- MnZn2 (No. 15), Mn vacancy diffusion, path: the easiest: ML-r2SCAN on a learned potential's paths migration energy barrier 0.99 eV
- Rb3LiHg2F9 (P-3m1), Hg migration by the interstitial mechanism, path: the easiest: ML-r2SCAN on a learned potential's paths migration energy barrier 0.32 eV
- Th4SbTe3 (No. 123), Th diffusing interstitially, path: the easiest: ML-r2SCAN on a learned potential's paths migration energy barrier 0.60 eV
- Zn3MoN4 (No. 31), Zn diffusing interstitially, ion charge: 2, path: the easiest: ML-r2SCAN on a learned potential's paths migration energy barrier 0.29 eV